ML-r2SCAN gives orthorhombic RbPu3O9 (Cmmm) a net magnetic moment of 0.45 μB per atom.